Surrogate-model predictions

When a single Cl interstitial as a nearest neighbour of Zr at a site normally held by C in 4H-SiC is calculated with estimated HSE06 (remark: shallow levels aren't counted), the energy of the +3/+2 transition above the valence band top is 0.55 eV.

When the 1NN complex of a single C interstitial with the H_i defect in polar orthorhombic HfO2 is calculated with ML-HSE06 (remark: shallow levels aren't counted), the thermodynamic +3/+1 level above the valence band is 2.94 eV.

We ran ML-estimated HSE06 on a Fe atom at an interstitial site beside Cl on the O site in alpha-Al2O3 (R-3c) (remark: shallow levels aren't counted) and found that its transition level below conduction band (+2/+1) is 3.71 eV.